Within ML-RPBE, the (001) surface of Ca2RhAg in P4/mmm is found to have a nitrogen adsorption energy calculated with the RPBE functional of -0.09 eV.
Within ML-BEEF-vdW, on RPBE's structures, the (11$\bar{2}$1) facet of PuZnSn in P$\bar{6}$2m, #189 is found to have an E$_{ads}$ of CO (BEEF-vdW) of -1.01 eV.
The (01$\bar{1}$) facet of GaMo$_{3}$N$_{5}$ in P1, #1 was studied in ML-RPBE, where its nitrogen adsorption energy calculated with the RPBE functional equals 0.20 eV.
The (101) facet of RhPd$_{2}$Al$_{3}$ in P4/mmm, #123 was studied in ML-DFT (r2SCAN), where its r2SCAN E$_{ad}$(OH) equals -1.14 eV.
Within ML-BEEF-vdW, on RPBE's structures, the (11$\bar{2}$0) facet of LaAlRh$_{2}$ in P3m1, #156 is found to have an O adsorption energy (BEEF-vdW) of -1.68 eV.
The (100) facet of SnAs$_{2}$Te in P4/mmm, #123 was studied in an ML model of the study of adsorption in HSE06+D4 (starting from r2SCAN's structures), where its ΔE$_{ads}$(CO) at the HSE06-D4 level equals -0.23 eV.
The (101) facet of TbAuAl in Pnma, #62 was studied in ML-RPBE, where its carbon adsorption energy calculated with the RPBE functional equals 2.36 eV.
The (100) facet of Zr$_{4}$GaN$_{3}$ in Pm$\bar{3}$m, #221 was studied in ML-RPBE, where its energy of adsorption of OH (GGA-RPBE) equals -1.35 eV.
The (010) facet of Ca$_{2}$ZnNi$_{4}$Pd in Cmcm, #63 was studied in ML-BEEF-vdW, on RPBE's structures, where its H adsorption energy (BEEF-vdW) equals -0.52 eV.
Within ML-DFT (r2SCAN), the (100) facet of ScN in Fm$\bar{3}$m, #225 is found to have a H adsorption energy (r2SCAN) of 0.01 eV.
Within an ML model of the study of adsorption in HSE06 (starting from r2SCAN's structures), the (01$\bar{1}$8) facet of Hf$_{3}$TaC$_{2}$N$_{2}$ in R$\bar{3}$m, #166 is found to have a ΔE_N* (HSE06) of -0.15 eV.
The (10$\bar{1}$7) facet of InAu$_{6}$ in R$\bar{3}$m, #166 was studied in ML-BEEF-vdW, on RPBE's structures, where its E$_{ads}$ of CO (BEEF-vdW) equals -0.21 eV.